Estimated by a model fitted to DFT

At the ML-predicted HSE06 hybrid DFT level, an Y–Se defect pair (Y_Ga–Se_Sb) in cubic gallium antimonide shows a binding energy (neutral defects, positive means attraction) of 0.42 eV. At the ML-estimated HSE06 hybrid DFT level, a zirconium divacancy (V_Zr–V_Zr) in monoclinic zirconium dioxide in #14 shows a binding energy (n-type limit, E_F = E_c, positive means attraction) of -1.56 eV. According to ML-estimated HSE06 hybrid DFT, a Ti–Al defect pair (Ti_Sn–Al_Sn) in rutile stannic oxide in #136 has a binding energy (neutral defects, positive means attraction) of 0.26 eV. According to ML-predicted HSE06 hybrid DFT, a C–C defect pair (C_i–C_O) in theta-aluminum oxide has a binding energy ((C_O-C_i)′′ formed from C_O′ + C_i′, positive means attraction) of 1.57 eV. At the surrogate HSE06 hybrid DFT level, Sc on Si's site next to Sn on Si's site in alpha-quartz SiO2 in P3221 shows a binding energy ((Sc_Si-Sn_Si)′ formed from Sc_Si′ + Sn_Si^×, positive means attraction) of -0.12 eV. At the ML-predicted HSE06 hybrid DFT level, a Ta–Cd defect pair (Ta_Hf–Cd_Hf) in orthorhombic HfO2 (hafnia) in #29 shows a binding energy ((Cd_Hf-Ta_Hf)^•• formed from Cd_Hf^• + Ta_Hf^•, positive means attraction) of 0.12 eV. According to surrogate HSE06 hybrid DFT, an O–Cu defect pair (O_C–Cu_C) in diamond (carbon) has a binding energy ((Cu_C-O_C)^× formed from Cu_C^× + O_C^×, positive means attraction) of 5.22 eV. According to surrogate HSE06 hybrid DFT, a Li–P defect pair (Li_i–P_O) in bromellite (beryllia) has a binding energy (neutral defects, positive means attraction) of 6.53 eV. At the ML-estimated HSE06 hybrid DFT level, a Ti–Ga defect pair (Ti_Ge–Ga_Ge) in alpha-quartz germania in #152 shows a binding energy (neutral defects, positive means attraction) of 0.31 eV. According to ML-predicted HSE06 hybrid DFT, a Te–La defect pair (Te_O–La_Zr) in monoclinic HfZrO4 (HZO) in #7 (an ordered alloy) has a binding energy ((La_Zr-Te_O)^••••••• formed from La_Zr^• + Te_O^••••••, positive means attraction) of 1.59 eV. According to ML-HSE06 hybrid DFT, a vacancy–Mn defect pair (V_Al–Mn_Al) in wurtzite aluminum nitride has a binding energy ((Mn_Al-V_Al)′′′′ formed from Mn_Al′ + V_Al′′′, positive means attraction) of -1.37 eV. According to surrogate HSE06 hybrid DFT, Te on C's site next to interstitial Fe in 4H-SiC in P63mc has a binding energy (E_F = E_v + E_g/2, positive means attraction) of -0.3 eV.